Ca₅Ho₈Mn₄O₂₁ (I4/m) by ML-r²SCAN+U shifted to the HSE06 gap -> refractive index at 589 nm (across c) 2.0
Sr2SeBr2 (R-3m) by ML-r²SCAN+rVV10 shifted to the HSE06 gap -> refractive index at 589 nm (across c) 2.0